Estimated by a model fitted to DFT

ferroelectric orthorhombic HfO2, single Cr interstitial and one La atom in place of a host Hf atom side by side by ML-estimated HSE06 => binding energy of the pair in charge state 0 0.52 eV